Predictions of a model fitted to DFT (not simulated directly):

## stack of two VIrS4 monolayers
ML-r²SCAN+rVV10 results
remark: this method failed a lab check
W_sep: 0.364 J/m2

## I-42d CuAlS2(101) on Fm-3m HfB12(100)
ML-r²SCAN+rVV10 results
remark: this method failed a lab check
ideal work of separation: 1.59 J/m2

## MnAg2SnSe2S2(001) slab (P21, No. 4), from the bulk band edges
ML-hybrid DFT (HSE06) results
VBM depth below vacuum: 6.28 eV

## YGa2/3C-SiC(110) stack
ML-r²SCAN with HSE06 band edges results
remark: this method failed a lab check
n-type Schottky barrier: 0.73 eV